Calculated results with some random noise added

At the approximate HSE06 level, the B-on-C substitution and the Al_Si substitutional defect side by side in 3C-SiC (remark: Al_Si(0) may not be converged) shows a binding energy (attraction positive) for Al_Si(0) + B_C(0) → Al_Si–B_C(0) of 1.17 eV. According to approximate HSE06, a nearest-neighbor pair of Ca at an Al site and a Be_Al substitution in wurtzite AlN in P63mc (remark: the host may rearrange around Be_Al–Ca_Al(+1)) has a complex binding energy for total charge +1 of 0.92 eV. At the approximate HSE06 level, Al on Hf's site next to N on O's site in polar orthorhombic HfO2 shows a fixed-charge binding energy for Al_Hf(0) + N_O(+3) → Al_Hf–N_O(+3) of 3.47 eV. At the approximate HSE06 level, a missing Ga atom beside substitutional B on the Ga sublattice in alpha-GaN (remark: B_Ga–v_Ga can rearrange into a lower defect) shows a pair binding energy (B_Ga(0) + v_Ga(-2) → B_Ga–v_Ga(-2)) of 0.51 eV.